Surrogate-model predictions

| crystal | functional | W_sep [J m-2] |
|---|---|---|
| P6̄2m TaN(101̄1)/Pm3̄m HoMg(110) | ML-r2SCAN+rVV10 | 3.07 |